Q: What does ML-DFT (r2SCAN) give for neutral Va_Sr in orthorhombic Al5Pt3Sr (space group #63) (Sr-rich limit)?
A: The formation enthalpy is 3.35 eV.

Task: estimate the ML-r2SCAN with HSE06's shift result for amorphous Hf0.84Zr0.16O0.8N0.8 (remark: a learned potential made the glass; this method failed a lab check).
Answer: predicted Tauc band gap 3.14 eV

Q: What does ML-DFT (r2SCAN) give for orthorhombic Ni3CaO4 (space group #65)?
A: The heat of formation is -1.64 eV atom⁻¹.

Q: What does ML-DFT (r2SCAN) give for the rhombohedral ZnLiBr3 (0001) surface (space group #148)?
A: The ionization energy is 7.47 eV.

Task: estimate the ML-DFT (r2SCAN) result for amorphous Sb15Te42Se43 (remark: a learned potential made the glass).
Answer: dielectric constant κ (static) 29.8

Task: estimate the ML-r2SCAN+rVV10 with HSE06 band edges result for R-3c Zr3O(0001) on Fd-3m Ca2Ta2O7(110) (remark: this method failed a lab check).
Answer: n-type Schottky barrier 0.97 eV

Q: What does ML-r2SCAN+rVV10, quasi-harmonic to first order give for ZnGaAsTe (space group R3m)?
A: The αV/3 at room temperature (r2SCAN) is 7.0 ppm/K.

Q: What does ML-r2SCAN+rVV10 with HSE06 band edges give for Mn_Zn in orthorhombic ordered Hg0.25Zn0.75Te (space group #31) (remark: further charges may be stable)?
A: The trap level Et − Ev (0/+1) is 0.01 eV.